Formula & Space group & Functional & Estimated band gap [eV] \\
\hline
tetragonal Tl$_{2}$Cr$_{3}$Sb$_{3}$S$_{10}$ & I$\bar{4}$2m & ML-r2SCAN+rVV10 & 0.62 \\